ML estimates (not simulated directly).

## cubic TaMn<sub>4</sub>Zn in F-43m, #216
ML-DFT-r2SCAN results
imaginary part of the dielectric constant at a wavelength of 633 nm: 33.4

## triclinic Si<sub>8</sub>H<sub>20</sub>Br<sub>2</sub>CoO<sub>6</sub> in P-1, #2
ML-r2SCAN+rVV10 results
lattice vibrational free energy at 50 K: 165.2 meV/atom